Ga2AsP covered by amorphous Sm0.7B0.3O1.5 | ML-r2SCAN with hybrid band edges (remark: a learned potential made the glass; this method failed a lab check; 4f levels left out) | electron barrier: 1.81 eV
Li8P2S [Immm], germanium replacing phosphorus | an ML model of the study of a defect (r2SCAN, against HSE06's band edges) (remark: further charges may be stable) | defect's formation energy in mid-gap, under the growth that favours it: 0.69 eV
Au (111) on top of InSbS3 (001) | ML-r2SCAN+rVV10 with HSE06 band edges (remark: this method failed a lab check) | electron barrier: 0.42 eV
Gd5Mo2O12 [P1] | ML-r2SCAN+U | hole mass: 10.4 m_e
β-Al1.5Ga0.5O3/β-Ga2O3 on β-Ga2O3(001) | an ML model of a dielectric-dependent hybrid + spin-orbit coupling (remark: this method failed a lab check) | electron barrier from the first layer into the second: -1.27 eV
Pm-3m NbRh3(100) on Pnma IrGe(001) | ML-r2SCAN+rVV10 (remark: this method failed a lab check) | work of separation: 3.94 J/m²
TiTa5W5B2 [Amm2] | ML-r2SCAN | bulk modulus: 264 GPa
Ga2AsP (001) contacted by ScCo | ML-r2SCAN with HSE06 band edges (remark: this method failed a lab check) | electron barrier: 0.74 eV
Hg0.25Mg0.75S0.75Se0.25/Si0.6875Ge0.1875Sn0.125 (substrate: GaAs(001)) | ML-HSE06 + spin-orbit coupling (remark: this method failed a lab check) | hole barrier from the first layer into the second: -1.72 eV
Pd (001) in contact with LaInO3 (100) | ML-r2SCAN+rVV10 (remark: this method failed a lab check) | work of separation: 1.68 J/m²
Al0.125Ga0.875As/In0.9375Ga0.0625As0.8125P0.1875 (substrate: InP(001)) | ML-HSE06 + spin-orbit coupling (remark: this method failed a lab check) | hole barrier from the first layer into the second: 0.06 eV
InAs (110) contacted by TaPt2 | ML-r2SCAN with HSE06 band edges (remark: this method failed a lab check) | electron barrier: -0.44 eV